Q: What does ML-r²SCAN+rVV10 give for Ba2HfS4(110) (I4/mmm)/BaTiO3(100) (Amm2) (remark: this method failed a lab check)?
A: The work of separation is 1.0 J/m².

Task: estimate the ML-r²SCAN with HSE06's shift result for a-TiO2-Ta2O5-Nb2O5 (molar ratio 86.4:10.8:2.8) (remark: a learned potential made the glass; this method failed a lab check).
Answer: estimated Tauc gap 4.1 eV

Q: What does ML-HSE06 give for V_Pt in PtMg15S16 (space group Im-3m) (remark: further charges may be stable)?
A: The transition level above valence band (+1/0) is 0.5 eV.

Task: estimate the ML-r²SCAN+rVV10 result for amorphous Se72Ca28 oxide (remark: a learned potential made the glass).
Answer: Young's modulus 39 GPa

Q: What does ML-r²SCAN+rVV10 give for the VTiTbN4 (110) surface (space group P2_12_12_1) (remark: 4f levels left out)?
A: The ionization energy is 5.2 eV.

Task: estimate the ML-HSE06 with spin–orbit coupling result for an In0.125Al0.5625Ga0.3125N/Mg0.0625Cd0.25Zn0.6875O heterostructure (substrate: GaN(0001)) (remark: this method failed a lab check).
Answer: hole barrier from the first layer into the second -0.4 eV

Q: What does ML-r²SCAN+rVV10 give for In2AlAsSe3 (space group Cm)?
A: The mean lattice thermal conductivity with one isotope of each element at 300 K by the Boltzmann equation in r2SCAN is 5 W/(m K).

Q: What does ML-r2SCAN give for Mg3HfCaO7 (space group P2_12_12_1)?
A: The static dielectric constant is 13.

Task: estimate the ML-r2SCAN result for AgNi2Sm2 (space group P4/mbm).
Answer: plasma frequency 3.6 eV

Task: estimate the ML-r²SCAN+rVV10 with HSE06 band edges result for V_Ga in GaCsSb2 (space group Pna2_1) (remark: further charges may be stable).
Answer: transition level above valence band (0/-1) 0.3 eV

Q: What does ML-r²SCAN+rVV10 give for ordered Ba2Te0.5Se0.5At (space group P2/m)?
A: The bulk modulus is 29 GPa.

Q: What does ML-r²SCAN+rVV10 with HSE06 band edges give for Li_Hg in Cu4SiHg2Ge2Se8S2 (space group Cc) (at the chemical potential limit most favorable to the defect) (remark: further charges may be stable)?
A: The formation energy with Fermi level in mid gap is 0.2 eV.